# Approximate values from a learned model for possibly hypothetical materials (not calculations)

* Zr2WO (P-3m1): ML-DFT-r2SCAN states at Fermi level 0.410 per eV per atom